Estimated by a model fitted to DFT

Fm-3m Au(111) on P-62m Pt2Ge(11-21) / ML-estimated r²SCAN+rVV10 / separation work 2.2 J/m²
Pnma CaH2(100) on I-42m Zr3GeO8(001) / ML-estimated r²SCAN+rVV10 / separation work 2 J/m²
Pnma CoB(210) on I41/amd BaCu2O2(001) / ML-estimated r²SCAN+rVV10 (remark: this method failed a lab check: work of separation) / separation work 1.4 J/m²
Fe(110)/YPO₄(100) / ML-estimated r²SCAN+rVV10 (remark: this method failed a lab check: a work of adhesion's change between two substrates) / ideal work of separation (W_sep) 1 J/m²
Ru₂B₃(101̄0)/MgGeAs₂(110) stack / ML-estimated r²SCAN+rVV10 (remark: this method failed a lab check: work of separation) / separation work 2.1 J/m²
K₂Pt(110)/AlGaN₂(100) [wurtzite (11-20)] stack / ML-estimated r²SCAN+rVV10 / separation work 0.9 J/m²
TiSi₂(010) [Cmcm]/ZnV₂O₆(101̄) stack / ML-estimated r²SCAN+rVV10 (remark: this method failed a lab check: work of separation) / separation work 2.1 J/m²
MoP(101̄0)/Os(101̄0) stack / ML-estimated r²SCAN+rVV10 / separation work 4.1 J/m²
MgPd(100)/rhombohedral GeTe(112̄0) stack / ML-estimated r²SCAN+rVV10 (remark: this method failed a lab check: work of separation) / separation work 2 J/m²
Ti₂AlN(0001)/PtAl(111) stack / ML-estimated r²SCAN+rVV10 / separation work 4.6 J/m²
VB(111)/ThTe(100) stack / ML-estimated r²SCAN+rVV10 / separation work 3.7 J/m²
Tl(0001)/SrMoO₄(001) / ML-estimated r²SCAN+rVV10 (remark: this method failed a lab check: a work of adhesion's change between two substrates) / ideal work of separation (W_sep) 0.4 J/m²
Rh(110)/WS₂(0001) stack / ML-estimated r²SCAN+rVV10 (remark: this method failed a lab check: work of separation) / separation work 1.7 J/m²
P63/mmc ZrNi3(10-11) on P4/mbm Nb3B2(100) / ML-estimated r²SCAN+rVV10 / separation work 5.4 J/m²
Fm-3m Cu(111) on P42/nmc HfO2(100) / ML-estimated r²SCAN+rVV10 (remark: this method failed a lab check: work of separation) / separation work 1.2 J/m²
RuO₂(101)/Ti₂C(111) stack / ML-estimated r²SCAN+rVV10 / separation work 6.5 J/m²